Machine-learning estimates, not calculations

Task: estimate the ML-estimated r2SCAN+rVV10 result for tetragonal Cr5B3(101) on top of cubic CaF2(110) (remark: this method failed a lab check: work of separation).
Answer: work of separation (WoS) 0.9 J/m²